{"formula": "TaIn6RhC2O18", "sg": "R-3", "case": "In migration by the vacancy mechanism, charge: 3, path: the easiest", "xc": "ML-r²SCAN on a learned potential's paths", "migration energy [eV]": 2.3}